Machine-learning estimates for possibly hypothetical materials (not calculations).

Calculations on orthorhombic YSbSe4 (Pnma) with ML-r2SCAN and r2SCAN+rVV10 yield a static dielectric constant ε_0 of 17.9. Calculations on Sc2BiPb3Au3S9 (R3m) with ML-r2SCAN and r2SCAN+rVV10 yield a static dielectric constant ε_0 of 28.5. Calculations on monoclinic SnSrTe2 (P2_1/c) with ML-r2SCAN and r2SCAN+rVV10 yield a static dielectric constant ε_0 of 22.1. With ML-r2SCAN, with HSE06's ε∞, we obtain for monoclinic MoCu3La5O12 (C2/c) a static dielectric constant ε_0 of 21.2. Calculations on trigonal PaY2KO6 (P-3m1) with ML-r2SCAN meta-GGA yield a static dielectric constant ε_0 of 15.0. Calculations on monoclinic ScLiNaF5 (P2_1/c) with ML-r2SCAN meta-GGA yield a static dielectric constant ε_0 of 7.2. Calculations on monoclinic BiLuO4 (C2/c) with ML-r2SCAN meta-GGA yield a static dielectric constant ε_0 of 20.8. With ML-r2SCAN meta-GGA, we obtain for monoclinic Pt3Zn2O8 (C2/m) a static dielectric constant ε_0 of 10.6. With ML-r2SCAN meta-GGA, we obtain for monoclinic UCa2Rb3Te6 (C2/m) a static dielectric constant ε_0 of 11.3. With ML-r2SCAN meta-GGA, we obtain for orthorhombic CuK2O2 (Ibam) a static dielectric constant ε_0 of 8.1. With ML-r2SCAN meta-GGA, we obtain for orthorhombic WZnYLiN4 (Pna2_1) a static dielectric constant ε_0 of 12.3. Calculations on monoclinic TiGe2F8 (C2/m) with ML-r2SCAN and r2SCAN+rVV10 yield a static dielectric constant ε_0 of 16.1. Calculations on orthorhombic InMgAsTe (Pmn2_1) with ML-r2SCAN and r2SCAN+rVV10 yield a static dielectric constant ε_0 of 10.4. With ML-PBEsol+U, we obtain for monoclinic HfNi2O4 (P2_1/c) a static dielectric constant ε_0 of 15.8. Calculations on RbIn2VS4 (Ama2) with ML-r2SCAN meta-GGA yield a static dielectric constant ε_0 of 18.6. With ML-PBEsol+U, we obtain for tetragonal TaMnO4 (I4_1md) a static dielectric constant ε_0 of 37.5. With ML-r2SCAN meta-GGA, we obtain for rhombohedral ZnAg6F8 (R-3) a static dielectric constant ε_0 of 12.1. Calculations on Cr3Sc7O13N (F-43c) with ML-r2SCAN+U and HSE06 yield a static dielectric constant ε_0 of 16.4. Calculations on orthorhombic Ta2MgO6 (Amm2) with ML-r2SCAN+U and HSE06 yield a static dielectric constant ε_0 of 65.1. With ML-r2SCANh, we obtain for monoclinic NbTiRb2Br4F7 (P2_1/c) a static dielectric constant ε_0 of 7.5. With ML-r2SCAN and HSE06, we obtain for Y5Er3O12 (Fmm2) a static dielectric constant ε_0 of 11.9. Calculations on rhombohedral SnNiCu2KF11 (R-3) with ML-r2SCAN and HSE06 yield a static dielectric constant ε_0 of 6.01. With ML-r2SCAN0, we obtain for monoclinic K3As2Te4 (P2_1/c) a static dielectric constant ε_0 of 8.6. With ML-r2SCAN meta-GGA, we obtain for orthorhombic AlGaP2 (Pna2_1) a static dielectric constant ε_0 of 10.5. With ML-r2SCAN meta-GGA, we obtain for Bi2Al8O15 (P-1) a static dielectric constant ε_0 of 14.9. With ML-r2SCAN and HSE06, we obtain for orthorhombic BaCuMn2O6 (Pmn2_1) a static dielectric constant ε_0 of 14.8. With ML-r2SCAN meta-GGA, we obtain for trigonal Be2ZnAs2 (P-3m1) a static dielectric constant ε_0 of 25.7. With ML-r2SCAN meta-GGA, we obtain for monoclinic Ba4Si4O11 (P2_1) a static dielectric constant ε_0 of 10.3. With ML-r2SCAN meta-GGA, we obtain for triclinic W2Ga4Mg5O17 (P-1) a static dielectric constant ε_0 of 23.2. Calculations on trigonal AlBeAgO3 (P3m1) with ML-r2SCAN meta-GGA yield a static dielectric constant ε_0 of 9.7. Calculations on monoclinic CoFeCeCdO6 (Pc) with ML-r2SCAN+U and HSE06 yield a static dielectric constant ε_0 of 25.7. With ML-r2SCAN+rVV10, we obtain for ScAlTe3 (Cmc21) a static dielectric constant ε_0 of 12.6.